Learned estimates of DFT results for possibly hypothetical materials (not calculations).

| Compound | Symmetry | Case | Theory | Result |
|---|---|---|---|---|
| orthorhombic Pt3As2Se9 | #17 | - | ML-r2SCAN | mean lattice thermal conductivity with one isotope of each element at 300 K by the Boltzmann equation in r2SCAN 2.71 W/(m K) |
| orthorhombic tantalum pentoxide | #59 | 300 K | ML-r2SCAN | isotopically pure lattice thermal conductivity 10.5 W/(m K) |